Estimates for ideal, clean interfaces

Crystal & Method & Remark & Work of separation [J/m²] \\
\hline
cubic HfN (100)/NaCl-type InTe (111) junction & ML-predicted r²SCAN+rVV10 & - & 1.43 \\
Im-3m Fe(110) on P21212 Pd7Se4(100) & ML-predicted r²SCAN+rVV10 & - & 2.97 \\
cubic AuZn (110)/cubic ZrO$_2$ (110) junction & ML-predicted r²SCAN+rVV10 & this method failed a lab check: work of separation & 1.27 \\
tetragonal Mo$_3$B$_2$ (100)/tetragonal YSi$_2$ (001) junction & ML-predicted r²SCAN+rVV10 & - & 3.92 \\
rhombohedral LiPb (11$\bar{2}$0)/cubic Ca (111) junction & ML-predicted r²SCAN+rVV10 & - & 1.33 \\
tetragonal Nb$_5$Se$_4$ (100)/monoclinic Ta$_2$O$_5$ (111) junction & ML-predicted r²SCAN+rVV10 & this method failed a lab check: work of separation & 0.44 \\
rhombohedral CdCl$_2$ (0001)/trigonal AgScSe$_2$ (10$\bar{1}$0) junction & ML-predicted r²SCAN+rVV10 & - & 0.2 \\
Pm-3m Fe4N(110) on R32 Ni3S2(10-11) & ML-predicted r²SCAN+rVV10 & - & 2.86 \\
hexagonal NbSi$_2$ (0001)/tetragonal Ba$_2$ZnN$_2$ (001) junction & ML-predicted r²SCAN+rVV10 & this method failed a lab check: work of separation & 1.6 \\
CdI2-type PdTe$_2$ (0001)/hexagonal Re (10$\bar{1}$0) junction & ML-predicted r²SCAN+rVV10 & - & 2.45 \\
cubic ScSb (100)/cubic SrTl (110) junction & ML-predicted r²SCAN+rVV10 & - & 1.12 \\
hexagonal SrPd$_5$ (10$\bar{1}$0)/cubic TaC (100) junction & ML-predicted r²SCAN+rVV10 & - & 2.6 \\
P63/mmc Er(10-10) on Fm-3m ThN(100) & ML-predicted r²SCAN+rVV10 & - & 2.29 \\
hexagonal MoSe$_2$ (0001)/α-BaCu$_2$Se$_2$ (001) junction & ML-predicted r²SCAN+rVV10 & - & 0.38 \\
cubic YbHg (111)/trigonal CaSb$_2$O$_6$ (11$\bar{2}$0) junction & ML-predicted r²SCAN+rVV10 & this method failed a lab check: work of separation & 2.76 \\
tetragonal Pd$_4$Se (001)/rhombohedral LiPb (10$\bar{1}$1) junction & ML-predicted r²SCAN+rVV10 & - & 2.55 \\
tetragonal Ta$_2$B (101)/cubic FeNi$_3$ (100) junction & ML-predicted r²SCAN+rVV10 & - & 4.62 \\
Fm-3m Pd(100) on Pnnm NiSb2(101) & ML-predicted r²SCAN+rVV10 & - & 3.09 \\
L12 ScRh$_3$ (110)/NaCl-type InTe (110) junction & ML-predicted r²SCAN+rVV10 & - & 2.6 \\
tetragonal Ni$_3$P (110)/half-Heusler YNiSb (110) junction & ML-predicted r²SCAN+rVV10 & this method failed a lab check: work of separation & 2.3 \\